Approximate values from a learned model for real and hypothetical materials

Calculations on the V₂O₅ (001)/Ni (001) interface with ML-r²SCAN+rVV10 (remark: this method failed a lab check) yield a Wad (capped at 2γ_metal) of 1.44 J m-2. Calculations on Y2Au2Sn (P42/mnm) with ML-DFT (r2SCAN) yield a second-order elastic constant C33 of 128 GPa. Calculations on AlGeAsO6 (P312) with ML-DFT (r2SCAN) yield a valence-band hole effective mass within the ab plane of 4.8 mₑ. Calculations on orthorhombic IrHf₃ (Immm) with ML-DFT (r2SCAN) yield a second-order elastic constant C12 of 110 GPa. Calculations on monoclinic VInCa₂O₆ (P2₁/c) with ML-r²SCAN+SOC yield a spin-splitting coefficient α for conduction electrons of 0.0000 eV Å. With ML-DFT (r2SCAN), we obtain for hexagonal InSn₂Ba (P6₃/mmc) a T_lum (film thickness 10 nm) of 22.0 %. Calculations on tetragonal Pt₅MgCa₄ (P4/mmm) with ML-DFT (r2SCAN) yield a D(EF) with spin-orbit interaction of 0.268 per eV per atom. With ML-DFT (r2SCAN), we obtain for tetragonal Bi₂CdO₄ (P4₂/mbc) an elastic modulus (E) of 39.5 GPa.